Predictions of a model fitted to DFT for possibly hypothetical materials.

[ML-r2SCAN+rVV10] Ta(110)–single-layer BiOBr interface: work of adhesion W_adh for rigid separation = 0.65 J m-2
[ML-r2SCAN+rVV10] a-Ge0.21Sb0.49Te0.13S0.17 (remark: a learned potential made the glass): modulus of elasticity = 31.2 GPa
[ML-r2SCAN] Gd3GaCu11O7 (gadolinium gallium copper oxide) (P4mm, no. 99): B_0 = 131 GPa
[ML-r2SCAN+rVV10] C5H13Cl3N2Cd (P2_1, no. 4): conduction-band effective mass = 1.08 m_e
[ML-r2SCAN+rVV10] Li3Ca5BiBr10 (Cm): conduction-band effective mass = 0.74 m_e
[ML-r2SCAN+rVV10] W(110) [Im-3m] grown on orthorhombic CaNb2O4(010) (remark: this method failed a lab check): interfacial work of separation = 1.17 J m-2
[ML-r2SCAN with HSE06 band edges] Zr2Ga/Ga2AsP(110) metal-semiconductor junction (remark: this method failed a lab check): Φ_Bn = 0.92 eV
[an ML model of the study of a defect (r2SCAN, against HSE06's band edges)] Ag3Ge5P6 (I-43m, no. 217), Cl in an interstitial position (remark: further charges may be stable): energy of formation of the defect with the Fermi energy at the gap centre, in the growth limit that favours it = 1.96 eV
[ML-r2SCAN] In4MnAs4S (11-20) (R3m, no. 160): ionization potential (IP) = 5.10 eV
[ML-RPBE] BaSrRh2O7 (P2/m), (100) surface: N adsorption energy (RPBE) = 1.96 eV
[ML-r2SCAN+rVV10] CaMg5Sb4 (calcium magnesium antimonide) (P-3m1, no. 164): predicted VBM–CBM gap = 0.80 eV
[ML-r2SCAN] Mo12C7 (molybdenum carbide) (P-6, no. 174): predicted VBM–CBM gap = 0.00 eV
[ML-r2SCAN] Si2O3Se (C2, no. 5) (remark: without LO-TO splitting): highest optical phonon frequency at Γ = 1083 cm-1
[ML-r2SCAN] amorphous SiO2–HfO2 dielectric stack incorporating a layer of Na–Mg–O with cation fractions of 50% Na and 50% Mg (remark: a learned potential made the glass; this method failed a lab check; the HfO2 is largely crystalline): threshold voltage shift = -1.061 V
[ML-r2SCAN] YCrO3 (yttrium chromium oxide) (P6_3/mmc, no. 194), (10-11)-oriented surface, from the bulk band edges: ionization potential (IP) = 4.18 eV
[ML-r2SCAN] HfRhAu intermetallic (I4mm, no. 107), (110)-oriented surface: E_vac − E_F = 4.38 eV
[ML-r2SCAN+rVV10] Ce3Th4O14 (cerium thorium oxide) (C2/m, no. 12), (010)-oriented surface: ionization potential (IP) = 6.07 eV
[ML-r2SCAN with HSE06 band edges] Ca2InNbO6 (Fm-3m), Nb on In's site (remark: further charges may be stable): trap level E_t − E_v (-1/0) = 4.26 eV
[ML-r2SCAN] TiIr3/InP(110) metal-semiconductor junction: energy per unit interface area = 0.68 J m-2
[ML-HSE06] CaF2 (calcium fluoride) (Fm-3m, no. 225), N incorporated on the F sublattice (remark: further charges may be stable): trap level E_t − E_v (0/+1) = 3.06 eV
[ML-HSE06 + SOC] In0.5Ga0.5As0.5625P0.4375/InxGa1−xAs (x = 0.125) heterojunction, coherently strained to (110)-oriented Si0.5Ge0.5 (remark: this method failed a lab check): band offset VBM(In0.5Ga0.5As0.5625P0.4375) − VBM(In0.125Ga0.875As) = -0.12 eV
[ML-r2SCAN] Pt alloyed with Ti (T = 700 K): free energy of solute segregation to grain boundaries = 0.03 eV
[ML-DD-RSH-CAM] BS2 (P2_1/c, no. 14), As incorporated on the S sublattice (remark: further charges may be stable): trap level E_t − E_v (0/+1) = 0.95 eV
[ML-r2SCAN] ScCuPdS3 (scandium copper palladium sulfide) (P2_12_12_1, no. 19): conduction-band effective mass = 0.96 m_e